Estimated by a model fitted to DFT

hafnon, HfSiO4, Te on the O sublattice directly beside the La-on-Hf substitution by ML-estimated HSE06 → complex binding energy, La_Hf(+1) + Te_O(+4) → La_Hf–Te_O(+5) 1.6 eV
3C-SiC, Zn on Si's site next to interstitial Cl by ML-predicted HSE06 → binding energy when E_F lies at the valence band's top 1.2 eV
cubic Sc2O3 (Ia-3), oxygen vacancy beside a P_O substitution by ML-predicted HSE06 → binding energy (positive if they attract) (P_O(-1) + v_O(+2) → P_O–v_O(+1)) 1.52 eV
2H-MoS2, Zn-on-Mo substitution paired with Ge substituting for Mo at nearest-neighbour distance by surrogate HSE06 → binding energy (Fermi level at the valence band's top) 0.38 eV
HfO2 (Pca21), interstitial hydrogen next to an extra, interstitial lithium atom by ML-estimated HSE06 → binding energy (positive if they attract) (H_i(-1) + Li_i(-1) → H_i–Li_i(-2)) 0.36 eV
bulk hexagonal BN, Na_B-V_B pair by ML-HSE06 → energy released by the reaction Na_B(-2) + v_B(-1) → Na_B–v_B(-3) 0.91 eV
alpha-Al2O3, Ca occupying one Al site directly beside a single Mn interstitial by ML-estimated HSE06 → energy released by the reaction Ca_Al(-1) + Mn_i(+1) → Ca_Al–Mn_i(0) 0.71 eV
monoclinic ZrO2, Ga occupying one O site next to Nb substituting for Zr by surrogate HSE06 → equilibrium binding energy at the conduction band's bottom 0.32 eV
bulk 2H-WSe2, Ba-on-W substitution directly beside an empty Se lattice site by ML-HSE06 → binding energy when E_F lies at the valence band's top 1.78 eV
β-Ga2O3, nearest-neighbour pair of P substituting for O and substitutional Mg on the Ga site by surrogate HSE06 → complex binding energy for total charge -2 -0.89 eV
diamond cubic Si (Fd-3m), extra O atom between lattice sites paired with the Cu_i defect at nearest-neighbour distance by ML-HSE06 → defect-pair binding energy for Cu_i(+1) + O_i(0) → Cu_i–O_i(+1) 0.28 eV
zinc-blende CdTe, interstitial F atom paired with the Cu-on-Cd substitution at nearest-neighbour distance by ML-HSE06 → binding energy of the pair in charge state -1 0.11 eV
C (Fd-3m), V_C vacancy paired with a Li_i interstitial by surrogate HSE06 → neutral complex dissociation energy 7.14 eV
wurtzite AlN, O_N-Ta_Al pair by ML-predicted HSE06 → binding energy (positive if they attract) (O_N(-1) + Ta_Al(0) → O_N–Ta_Al(-1)) 1.78 eV
wurtzite ZnO (P63mc), interstitial Ni next to interstitial O by ML-estimated HSE06 → fixed-charge binding energy (q = +2) 0.32 eV
alpha-quartz SiO2 (P3221), N at a site normally held by O and Be on the Si sublattice side by side by surrogate HSE06 → charge-conserving binding energy for Be_Si(+1) + N_O(+1) → Be_Si–N_O(+2) 4.27 eV
diamond-cubic Ge (Fd-3m), substitutional P on the Ge site as a nearest neighbour of substitutional Be on the Ge site by estimated HSE06 → defect-pair binding energy for Be_Ge(-2) + P_Ge(+1) → Be_Ge–P_Ge(-1) 0.74 eV
rutile GeO2, Te_O-Co_i complex by surrogate HSE06 → charge-conserving binding energy for Te_O(+1) + Co_i(+2) → Te_O–Co_i(+3) -0.08 eV
wurtzite GaN, molybdenum atom occupying a gallium site beside boron in place of one gallium atom by ML-estimated HSE06 → pair binding energy at total charge +2 0.25 eV
orthorhombic Si2N2O, As on O's site next to B on Si's site by ML-HSE06 → charge-neutral pair binding energy 2.28 eV
zircon, ZrSiO4, La atom occupying a Si site beside Hf replacing a Si atom by ML-HSE06 → complex binding energy for total charge 0 0.19 eV
zinc-blende GaAs (F-43m), B_Ga-S_As pair by ML-predicted HSE06 → fixed-charge binding energy for B_Ga(0) + S_As(+1) → B_Ga–S_As(+1) -0.27 eV
zinc-blende AlAs, nearest-neighbour configuration of a vacancy on the Al sublattice and Na at a site normally held by Al by ML-HSE06 → charge-conserving binding energy for Na_Al(0) + v_Al(+1) → Na_Al–v_Al(+1) 1.37 eV
C-type Y2O3, vacancy of O next to interstitial Fe by surrogate HSE06 → binding energy (positive if they attract) (v_O(-1) + Fe_i(0) → v_O–Fe_i(-1)) 0.84 eV
rock-salt MgO, nearest-neighbour configuration of one Nb atom in place of a host Mg atom and the N_O substitutional defect by ML-predicted HSE06 → neutral-state association energy 4.09 eV
rutile SnO2 (P42/mnm), Nb in place of one Sn atom next to a S_O substitution by surrogate HSE06 → binding energy when E_F lies at the conduction band's bottom -0.02 eV
crystalline InGaZnO4, with Ga and Zn ordered in rows, Mn replacing a Zn atom next to a Na interstitial by estimated HSE06 → energy gain upon Mn_Zn(+2) + Na_i(+1) → Mn_Zn–Na_i(+3) -0.61 eV
bixbyite In2O3, Ti_In-Cu_i complex by surrogate HSE06 → equilibrium binding energy at the conduction band's bottom -0.08 eV
zinc-blende GaP (F-43m), first-neighbour pair formed by Li at a site normally held by Ga and an empty P lattice site by ML-estimated HSE06 → pair binding energy for a Fermi level at the conduction band's bottom -0.22 eV
zinc-blende InP, first-neighbour pair formed by one Si atom in place of a host In atom and the Hf_In substitutional defect by estimated HSE06 → binding energy of the neutral pair -0.3 eV
beta-Si3N4, silver replacing a silicon atom paired with substitutional yttrium on the silicon sublattice by ML-HSE06 → binding energy associated with Ag_Si(0) + Y_Si(0) → Ag_Si–Y_Si(0) 0.77 eV